Surrogate-model predictions

Task: estimate the estimated HSE06 result for Ba on Hf's site next to Mn on Hf's site in monoclinic HfO2 (remark: shallow levels aren't counted).
Answer: (0/-1) level measured from the valence band maximum 1.6 eV